Rough figures, taken from calculations and perturbed at random

approximate HSE06 predicts that the 1NN complex of the C_B substitutional defect with the Al_B substitutional defect in bulk hexagonal BN has a +1/0 ionization level above the VBM of 4.37 eV.

approximate HSE06 gives Re on W's site next to a vacancy of W in bulk 2H-WSe2 a -1/-2 level relative to the VBM of 1.21 eV.

approximate HSE06 gives Al on Hf's site next to Zr on Hf's site in polar orthorhombic HfO2 a thermodynamic 0/-1 level above the valence band of 1.1 eV.

approximate HSE06 predicts that the Mg_Al-Zn_Al complex in alpha-Al2O3 (space group R-3c) has a E(-1/-2) − E_VBM of 1.76 eV.

approximate HSE06 gives the first-neighbour pair formed by substitutional Ge on the Ga site and the S-on-N substitution in wurtzite GaN (remark: at or just beyond a band edge in HSE06) a ε(+2/0) referenced to the valence band edge of 3.31 eV.

approximate HSE06 predicts that a V_Si vacancy in zinc-blende SiGe (space group F-43m) (an ordered alloy) has a -2/-3 level, VBM-referenced of 1.23 eV.

approximate HSE06 gives Hf in place of one Al atom in wurtzite AlN (space group P63mc) a +1/0 level relative to the VBM of 5.01 eV.

approximate HSE06 predicts that the nearest-neighbour pair of a single La atom replacing Zr and one Ga atom in place of a host Hf atom in HfZrO4 (space group Pc) (an ordered alloy) (remark: the host may rearrange around Ga_Hf–La_Zr(0)) has a E(0/-2) − E_VBM of 1.48 eV.

approximate HSE06 gives gallium replacing a zinc atom paired with a vacancy on the indium site in InGaZnO4 (space group P2/m) (an ordered alloy) (remark: the host may rearrange around Ga_Zn–v_In(+1); Ga_Zn–v_In can rearrange into a lower defect) a ε(+1/-1) − E_V of 1.4 eV.

approximate HSE06 predicts that the H_i defect paired with one O atom in place of a host F atom at nearest-neighbour distance in fluorite CaF2 has a thermodynamic 0/-2 level above the valence band of 8.19 eV.

approximate HSE06 predicts that As at a Si site paired with Se replacing a Si atom in silicon (remark: at or just beyond a band edge in HSE06) has a position of the +2/+1 level above the VBM of 0.34 eV.

approximate HSE06 predicts that the V_O defect adjacent to the H interstitial in alpha-quartz GeO2 (space group P3121) has a +1/-1 charge-state transition energy above the VBM of 5.5 eV.